Estimated by a model fitted to DFT

ML-estimated r2SCAN+rVV10 gives VIr3(111) (Pm-3m) on a SrF2(111) (Fm-3m) substrate (remark: this method failed a lab check: work of separation) an interface separation energy of 0.66 J m⁻².
ML-estimated r2SCAN+rVV10 gives Rh(111) (Fm-3m) on a RuAs2(010) (Pnnm) substrate (remark: this method failed a lab check: work of separation) an interface separation energy of 3.14 J m⁻².